{"formula": "PrCuS2", "sg": "P21/c", "case": "at 300 K", "xc": "ML-r²SCAN", "off-diagonal contribution to lattice thermal conductivity in percent": 17.8}